| compound | symmetry | system | theory | VBM depth below vacuum [eV] |
|---|---|---|---|---|
| Na2AgSb(1 1 0) slab | Cmcm, orthorhombic | from the bulk band edges | ML-r2SCAN+rVV10 | 3.4 |
| TlCd3TiTa3O14 | R-3m | (10-10) surface, from the bulk band edges | ML-HSE06 | 7.8 |
| Ta5Ag15Se8S12(1 1 0) slab | P-43m, cubic | from the bulk band edges | ML-HSE06 | 5.3 |
| La2Bi3P5S8O12 | P-1 | (212) surface, from the bulk band edges | ML-HSE06 | 6.8 |
| BePtSe3(10-14) slab | P63/mmc, hexagonal | from the bulk band edges | ML-r2SCAN+rVV10 | 5.7 |
| ZnIrF6(0001) slab | P-31c, trigonal | from the bulk band edges | ML-r2SCAN | 8.3 |
| Fr3MnF7(2 1 0) slab | P4/mbm, tetragonal | from the bulk band edges | ML-r2SCAN+U | 6.4 |
| Ca3Mn9Cd3Te14(1 1 0) slab | Pna21, orthorhombic | from the bulk band edges | ML-r2SCAN+rVV10 | 5.4 |
| Cs3RbTh2Te7S7 | Pna21 | (100) surface, from the bulk band edges | ML-HSE06 | 4.6 |
| K5CaNi6O12(0 1 -1) slab | P1, triclinic | from the bulk band edges | ML-r2SCAN | 3.5 |
| KGe2ClO6(0 0 1) slab | P21/c, monoclinic | from the bulk band edges | ML-HSE06 | 6.6 |
| YBiO3 | Cm | (010) surface, from the bulk band edges | ML-HSE06 | 5.5 |
| Mn4Si3GeO12(0 1 0) slab | Pbcn, orthorhombic | from the bulk band edges | ML-HSE06 | 6.2 |
| CsTa2RuO7(0 1 0) slab | C2/c, monoclinic | from the bulk band edges | ML-HSE06 | 4.2 |
| AgLiY2S4 | I-42m | (102) surface, from the bulk band edges | ML-HSE06 | 5.9 |
| MgPdUO6(0001) slab | P312, trigonal | from the bulk band edges | ML-r2SCAN+U | 8.2 |